# Values estimated by a neural network for known or invented materials

With ML-r2SCAN+rVV10, we obtain for FrSe (Pnnm, orthorhombic) (calculated at 300 K) a k_L (no isotope scattering) of 0.50 W/mK.
With ML-r2SCAN, we obtain for C5H9N2O4P (P2_1, monoclinic) an electron effective mass m* of 7.4 m0.
With ML-HSE06, we obtain for Mg on In's site in CuInSiS4 (I-4) (remark: further charges may be stable) a (−/0) level relative to the valence band maximum of 0.37 eV.
Calculations on the (001) surface of GaAlSb2 (P-4m2) (from the bulk band edges) with ML-r2SCAN+rVV10 yield an IP of 4.72 eV.
Calculations on a (101)-oriented AlCrO4H2 surface (Pm, monoclinic) with ML-r2SCAN yield a Cl adsorption energy (r2SCAN) of -0.71 eV.
Calculations on RuZrZnO5 (R3, rhombohedral) with ML-PBE0 yield a predicted VBM–CBM gap of 2.51 eV.
Calculations on a neutral Mg vacancy in MgRhPd (Imma) (Mg-rich) with ML-PBEsol yield a defect formation enthalpy ΔH_f of 2.88 eV.
With ML-r2SCAN+rVV10, we obtain for cubic PbSe(110) on tetragonal MnF2(100) (remark: this method failed a lab check) a separation work of 0.45 J/m^2.